# Approximate values from a learned model for known or invented materials (not simulated directly)

According to ML-r²SCAN, LaMg₃Ni in P2₁/m has an interband ε2 (0.75 eV) of 64.

At the ML-r²SCAN level, Sc₅Ta₂Sn₅Pt₃ in Pnma shows an interband ε2 (0.75 eV) of 31.

At the ML-r²SCAN level, Zr₉Fe₁₆Si₂SnC₂ in P2₁ shows an interband ε2 (0.75 eV) of 51.

At the ML-r²SCAN level, Ca₂Zn₄Ga₃B in P4̄m2 shows an interband ε2 (0.75 eV) of 31.